- film of MgNb on a-Al₂O₃: ML-DFT-r2SCAN (remark: a learned potential made the glass) unrelaxed W_ad 1.64 J/m²
- BaSr2Mg2Si (space group Pm): ML-DFT-r2SCAN bulk modulus K 22.7 GPa
- Rb₂Sr₂SiIrPdSe₇ (space group Ama2): ML-DFT-r2SCAN formation energy from the elements -1.22 eV/atom
- amorphous La36Ta30Y25Al9 oxide: an ML model of a learned potential ρ 6.09 g/cc
- CsNaSO₃·2H₂O (space group Cm): ML-DFT-r2SCAN static k value 6.21
- film of largely disordered WTl on a-HfO₂, interfacial oxygen 7 nm⁻²: ML-DFT-r2SCAN (remark: a learned potential made the glass) unrelaxed W_ad 2.17 J/m²
- UFe₂Si₂Ni₆Rh₁₈ (space group P4̄2m): ML-DFT-PBEsol electron-phonon resistivity at 300 K 39.2 uOhm cm
- C₁₅H₁₇ClN₂ (space group P1̄), (100) face, from the bulk band edges: ML-DFT-HSE06 valence band maximum below the vacuum level 5.85 eV